Surrogate-model predictions

crystal & symmetry & case & functional & remark & result \\
\hline
tetragonal SnO & - & single W atom replacing Sn with the Na interstitial as its nearest neighbour & ML-predicted HSE06 & shallow levels aren't counted & transition level above valence band (+3/+1) 0.24 eV \\
zinc-blende SiGe & - & Ge vacancy paired with a Na atom at an interstitial site, an ordered alloy & ML-estimated HSE06 & shallow levels aren't counted & ε(0/-1) referenced to the valence band edge 0.35 eV \\
wurtzite GaN & P63mc & Si substituting for Ga as a nearest neighbour of the Ba_Ga substitutional defect & ML-HSE06 & shallow levels aren't counted & ε(+2/+1) − E_V 0.18 eV \\
m-HfO2 & - & 1NN complex of Al on the Hf sublattice with Te substituting for O & surrogate HSE06 & shallow levels aren't counted & ε(+5/+3) above the valence band maximum 1.12 eV \\
β-Si3N4 & - & Mn interstitial beside P substituting for Si & ML-HSE06 & shallow levels aren't counted & 0/-1 level relative to the VBM 3.64 eV \\
4H-SiC & - & substitutional Ge on the Si site immediately neighbouring substitutional Ba on the C site & ML-HSE06 & shallow levels aren't counted & distance of the +1/0 level below the conduction band 1.97 eV \\
ZnTe & F-43m & Al_Zn-C_Zn complex & surrogate HSE06 & shallow levels aren't counted & ε(+1/-1) − E_V 1.54 eV \\
wurtzite BeO & - & C atom occupying a Be site next to a Li_Be substitution & ML-estimated HSE06 & shallow levels aren't counted & (-3/-5) level measured from the valence band maximum 9.23 eV \\
diamond cubic Si & Fd-3m & nearest-neighbour configuration of a single F interstitial and Fe at an interstitial site & ML-HSE06 & - & binding energy of the neutral pair 1.26 eV \\
AlAs & - & W interstitial with charge 0, zinc-blende & estimated r2SCAN & - & long-range migration barrier 1.62 eV \\
bulk 2H-WSe2 & - & Na-on-W substitution as a nearest neighbour of the As-on-Se substitution & ML-estimated HSE06 & - & pair binding energy at total charge 0 0.93 eV \\
diamond & - & interstitial Ni adjacent to a single Sn atom replacing C & surrogate HSE06 & - & energy gain upon Sn_C(0) + Ni_i(0) → Sn_C–Ni_i(0) 0.55 eV \\
ZrO2 & - & Mn_int^0, tetragonal & ML-r2SCAN & - & migration barrier 1.21 eV \\
rutile SnO2 & - & first-neighbour pair formed by substitutional Ca on the Sn site and In at a site normally held by Sn & ML-estimated HSE06 & - & binding energy associated with Ca_Sn(0) + In_Sn(-1) → Ca_Sn–In_Sn(-1) 0.51 eV \\
rhombohedral LaAlO3 & - & B on the La sublattice directly beside Sc on the La sublattice & ML-HSE06 & - & binding energy (positive if they attract) (B_La(-4) + Sc_La(0) → B_La–Sc_La(-4)) 0.26 eV \\
wurtzite AlN & P63mc & La on Al's site next to S on N's site & surrogate HSE06 & shallow levels aren't counted & transition level below conduction band (+2/+1) 5.41 eV \\
α-quartz GeO2 & P3121 & Y on Ge's site next to interstitial Ni & estimated HSE06 & - & binding energy (positive if they attract) (Y_Ge(-1) + Ni_i(0) → Y_Ge–Ni_i(-1)) 0.45 eV \\
α-Al2O3 & R-3c & Cd on Al's site next to Zr on Al's site & surrogate HSE06 & - & binding energy of the pair in charge state -1 0.23 eV \\
cubic In2O3 & - & Ca_In substitutional defect directly beside one Zn atom in place of a host In atom & surrogate HSE06 & shallow levels aren't counted & location of ε(0/-1) above the valence band edge 1.35 eV \\
zinc-blende CdTe & F-43m & phosphorus at a tellurium site beside bromine in place of one tellurium atom & ML-predicted HSE06 & - & charge-conserving binding energy for Br_Te(+1) + P_Te(-1) → Br_Te–P_Te(0) 0.38 eV \\
α-quartz SiO2 & - & K-on-Si substitution with Si on the O sublattice as its nearest neighbour & estimated HSE06 & - & binding energy (Fermi level at the valence band's top) 6.98 eV \\
zircon-type ZrSiO4 & - & P at a site normally held by Si and substitutional Sr on the Si site side by side & ML-estimated HSE06 & - & pair binding energy (P_Si(+1) + Sr_Si(+1) → P_Si–Sr_Si(+2)) 0.28 eV \\
GaAs & F-43m & migration of interstitial Ta, zinc-blende, charge +2 & estimated HSE06 & - & migration energy 1.93 eV \\
cubic BN & - & As on B's site next to Cu on B's site & ML-predicted HSE06 & - & binding energy of the -1 complex 1.78 eV \\
diamond-cubic Ge & Fd-3m & nearest-neighbour configuration of interstitial Fe and the Co interstitial & surrogate HSE06 & - & fixed-charge binding energy (q = +1) 0.26 eV \\
orthorhombic Si2N2O & - & selenium at an oxygen site beside a C_O substitution & ML-HSE06 & - & binding energy (positive if they attract) (C_O(-2) + Se_O(0) → C_O–Se_O(-2)) 0.53 eV \\
zinc-blende ZnS & - & Y_Zn-H_i pair & ML-estimated HSE06 & - & binding energy (positive if they attract) (Y_Zn(+1) + H_i(+1) → Y_Zn–H_i(+2)) -0.18 eV \\
HfZrO4 & Pc & Ag on Zr's site next to S on O's site, an ordered alloy & ML-HSE06 & - & binding energy at E_F = the host's own trapped hole's level 2.85 eV \\
InGaZnO4 & P2/m & migration of interstitial P, ordered crystalline, charge +1 & ML-estimated HSE06 & - & migration enthalpy 1.14 eV \\
bixbyite Y2O3 & - & single N atom replacing O next to substitutional N on the O site & ML-predicted HSE06 & - & binding energy (positive if they attract) (N_O(-1) + N_O(-1) → N_O–N_O(-2)) -0.26 eV \\
HfSiO4 & I41/amd & Be_Hf substitution paired with Sn at a Si site & ML-predicted HSE06 & - & binding energy (positive if they attract) (Fermi level at the conduction band's bottom) -0.41 eV \\
GaSb & F-43m & F in interstitial configuration in charge state -1, zinc-blende & estimated r2SCAN & - & migration enthalpy 0.91 eV \\